Approximate values: calculated results with some random noise added.

In approximate r2SCAN, the rigid work of separation associated with crystalline W₃Sc on an a-HfSiO₄ substrate, with 4.5 interfacial O atoms per nm² (remark: a learned potential made the glass) is about 2.34 J m-2.
Within the approximate HSE06 approximation, the association energy for neutral defects (energy released on pairing) for the Ca_Ga-Gaᵢ associate in monoclinic Ga₂O₃ takes the value about 3.7 eV.
The approximate r2SCAN prediction for the transition level (+/-) above Ev of the Ga_Zn-Oᵢ associate in InGaZnO₄ (P2/m, #10, ordered alloy structure) is about 1.2 eV.
Approximate r²SCAN+rVV10 puts the work of separation per unit area for I4/mcm Hf2Si(101) on I4/mmm VNi3(112) at 4.44 J m-2.
What does approximate PBE0 give for the association energy for F_O⁺ + N_O⁻ -> (F_O–N_O)⁰ (energy released on pairing) of the F_O-N_O associate in InGaZnO₄ (P2/m, #10, ordered alloy structure)? about 0.99 eV.
At the approximate HSE06 level, the association energy for neutral defects (energy released on pairing) for the Mg_Zr-N_O associate in monoclinic ZrO₂ is 3.2 eV.
Our approximate r2SCAN estimate of the transfer energy from bulk Si to bulk Ge for the Cu interstitial at the interface between Ge and the Si(111) substrate (1.95×10¹⁴ cm⁻²) (remark: another sort of site lies lower) is 0.6 eV.
With exchange and correlation described by approximate r2SCAN, the transition level (-/3-) above Ev for the V_Zn-V_Zn associate in InGaZnO₄ (P2/m, #10, ordered alloy structure) (remark: v_Zn–v_Zn can rearrange into a lower defect) is about 1.81 eV.
In this work, the segregation energy E_seg from the GaSb interior for N in place of Sb at the interface of InAs on GaSb(001) (0.66×10¹⁴ per cm²) at the approximate r2SCAN level is about -0.37 eV.
In the case of an interfacial Al_Ge or Al_Si defect in the Si₀.₇₅Ge₀.₂₅/Si(001) heterostructure (1.69×10¹⁴ cm⁻²) (remark: the alloy is an ordered stand-in), the energy with respect to the main interfacial site when replacing silicon in the first atomic layer of Si₀.₇₅Ge₀.₂₅ from approximate HSE06 is 0.09 eV.
With exchange and correlation described by approximate r²SCAN+rVV10 with HSE06 band edges, the conduction band lineup (InSe measured from SiH) for an InSe/SiH van der Waals heterostructure is about -1.96 eV.
For the F_O-In_Hf associate in monoclinic HfO₂, approximate HSE06 gives the donor level (+/0) below Ec as 5.79 eV.
Entry for the point defect V_In in c-In₂O₃ (remark: v_In(+2) can rearrange into a lower defect; the host may rearrange around v_In(+2); the host may rearrange around v_In(+1)): approximate HSE06 double donor level (2+/+) below Ec = about 2.35 eV.
If approximate HSE06 is used for the Ca_Al-F_O associate in α-Al₂O₃ (R3̄c, #167), the resulting association energy for neutral defects (energy released on pairing) is about 7.4 eV.
Based on approximate r2SCAN, the metastable triple acceptor level (2-/3-) above Ev for the Sc_Hf-Sn_Hf associate in monoclinic HfO₂ (P2₁/c, #14) is estimated at about 3.91 eV.
